Approximate values: calculated results with some random noise added.

As for N on B's site next to a vacancy of B in h-BN (P63/mmc) (remark: the host may rearrange around N_B–v_B(-3); N_B–v_B(-3) may not be converged), the transition level above valence band (-2/-3) with approximate HSE06 hybrid DFT comes out at about 4.86 eV.
Here the transition level above valence band (+4/+2) for the (Na_Zn–N_O) defect complex in wurtzite zinc oxide (#186) (remark: N_O–Na_Zn(+4) may not be converged) is given by approximate r2SCAN meta-GGA as -0.3 eV.
The predicted transition level above valence band (+1/-1) for the (V_Hf–P_Si) defect complex in HfSiO₄ (hafnium silicate) (#141) (remark: the host may rearrange around P_Si–v_Hf(+1); P_Si–v_Hf can rearrange into a lower defect), using approximate PBE0, is about 1.8 eV.
Within approximate r2SCAN meta-GGA, the transition level above valence band (+2/0) for the (Hᵢ–Hᵢ) defect complex in 3C-silicon carbide comes to -0.15 eV.
The approximate PBE0 data give the transition level above valence band (+2/+1) for the (N_O–Fe_Ga) defect complex in beta-gallium oxide (remark: Fe_Ga–N_O(+2) has rearranged away from the named sites; the host may rearrange around Fe_Ga–N_O(+2)) as 1.3 eV.
Result for the (Oᵢ–C_Al) defect complex in alpha-alumina (remark: some electrons of C_Al–O_i(-5) may be the host's own; C_Al–O_i(-5) may not be converged; C_Al–O_i(-7) is lower with its parts further apart; the host may rearrange around C_Al–O_i(-7); some electrons of C_Al–O_i(-7) may be the host's own; C_Al–O_i(-7) may not be converged), approximate PBE0 level, transition level above valence band (-5/-7): about 8.27 eV.
Entry for N on O's site next to N on O's site in InGaZnO4 (P2/m, an ordered alloy): approximate PBE0 transition level above valence band (+2/+1) = 2.7 eV.
